Estimates, from a fitted model

Each compound, then its ML-estimated bulk modulus B [GPa]
GaSn: 51
Sn5Te6S4: 31
LiNa3(RhO3)2: 90
Ga3Pt0.8Sn0.2: 100
CaIn3: 43
In1.32Sb0.68Se3: 28
NH4V4O6Br: 78
MgF: 66
Cu6Te: 100
Li2CdTaNO3: 110
Si0.15P0.85: 35
cubic KPtH3 (Pm-3m, No. 221): 35
MnPt8.91Ge0.09O20: 210
SrBi2O4: 26
Ni2Mo3C0.48N0.52: 340
GdHSe2: 42
Ce3Pt: 38
CeBr4: 19
Li0.92Na0.08Ag3Rh2O6: 110
BaCrAlO4: 100
Mn3V4O8: 150
CeZn7Pd2: 100
Ag2O4Os: 75
Cu0.29Ni1.71SiO4: 180
Dy2BaAl2O7: 160
ScPtP: 170
HfB4: 250
La3Co5O12: 150
K2Te5: 16
Sr2InGaO5: 120
Cu3Ta2O8: 90
CsMnS4: 16